Estimated by a model fitted to DFT

compound & theory & remark & work of separation [J/m²] \\
\hline
γ′-Cu$_{3}$Al (021) grown on D03 Fe$_{3}$Al (100) & ML-estimated r²SCAN+rVV10 & - & 3.3 \\
R-3m B13C2(01-12) on Cmcm InVO4(011) & ML-estimated r²SCAN+rVV10 & this method failed a lab check: work of separation & 2.7 \\